Surrogate-model predictions

cubic YPt3(100) on an orthorhombic NbB(010) substrate; ML-r2SCAN+rVV10; interface separation energy: 5.3 J/m²
cubic LuS(100) on a TiSi2(001) [Cmcm] substrate; ML-r2SCAN+rVV10; interface separation energy: 1.6 J/m²
orthorhombic BaB2Se6(001) on an orthorhombic LaGaO3(100) substrate; ML-r2SCAN+rVV10; interface separation energy: 0.5 J/m²
fcc Co(110) on a cubic SrHg(100) substrate; ML-r2SCAN+rVV10; interface separation energy: 2.1 J/m²
hexagonal WC(11-20) on an orthorhombic PdGe(011) substrate; ML-r2SCAN+rVV10; interface separation energy: 2.6 J/m²
Pmmn Ag3Sn(100) on P-3m1 Ta2C(10-10); ML-r2SCAN+rVV10; interface separation energy: 3.5 J/m²
hexagonal Hf5Ge3(10-10) on an orthorhombic SrRuO3(010) substrate; ML-r2SCAN+rVV10; interface separation energy: 4.9 J/m²
cubic MgPd(110) on a tetragonal BaTe3(001) substrate; ML-r2SCAN+rVV10 (remark: this method failed a lab check: work of separation); interface separation energy: 1.3 J/m²
Mo(110)/LiAlO2(100) (γ-LiAlO2 structure) stack; ML-r2SCAN+rVV10 (remark: this method failed a lab check: a work of adhesion's change between two substrates); work of interfacial separation per unit area: 1.2 J/m²
hexagonal Zr5Si3(10-11) on a cubic MgAu(111) substrate; ML-r2SCAN+rVV10; interface separation energy: 2.7 J/m²
Ag(111)/Si-terminated W5Si3(110) (W5Si3 structure) stack; ML-r2SCAN+rVV10 (remark: this method has passed no lab check, and failed one on pairs that react); work of interfacial separation per unit area: 2.1 J/m²
cubic HoTl(100) on an orthorhombic antiperovskite Sr3SiO(010) substrate; ML-r2SCAN+rVV10 (remark: this method failed a lab check: work of separation); interface separation energy: 1.8 J/m²
V(110)/TiAl-terminated Ti3AlC(111) (antiperovskite structure) stack; ML-r2SCAN+rVV10 (remark: this method has passed no lab check, and failed one on pairs that react); work of interfacial separation per unit area: 4.8 J/m²
hexagonal Nb3Se4(10-10) on a MoSi2-type TaNi2(112) substrate; ML-r2SCAN+rVV10; interface separation energy: 2.1 J/m²
perovskite Ti3AlC(100) on a B27-TiB(001) substrate; ML-r2SCAN+rVV10; interface separation energy: 5.7 J/m²
Cu(001)/LaAlO3(11−20) (rhombohedral perovskite structure) stack; ML-r2SCAN+rVV10 (remark: this method failed a lab check: a work of adhesion's change between two substrates); work of interfacial separation per unit area: 1.2 J/m²
Pm-3m HoTl(100) on Fm-3m Al(100); ML-r2SCAN+rVV10; interface separation energy: 2.3 J/m²
bcc W(110) on a monoclinic Ti8Se3(001) substrate; ML-r2SCAN+rVV10; interface separation energy: 3.9 J/m²
Cmcm BaPd(010) on R-3m B6As(10-11); ML-r2SCAN+rVV10 (remark: this method failed a lab check: work of separation); interface separation energy: 1.7 J/m²
tetragonal Mo2B(101) on a tetragonal TiGa3(001) substrate; ML-r2SCAN+rVV10; interface separation energy: 4.2 J/m²
Fm-3m Rh(111) on P41212 TeO2(101); ML-r2SCAN+rVV10 (remark: this method failed a lab check: work of separation); interface separation energy: 1.2 J/m²
P2/c ScNbO4(110) on P42/m PdS(101); ML-r2SCAN+rVV10; interface separation energy: 0.9 J/m²
B27-TiB(210) on a tetragonal Rb2CaH4(001) substrate; ML-r2SCAN+rVV10 (remark: this method failed a lab check: work of separation); interface separation energy: 0.9 J/m²
body-centered tetragonal In(110) on a WC-type MoP(10-11) substrate; ML-r2SCAN+rVV10; interface separation energy: 2.4 J/m²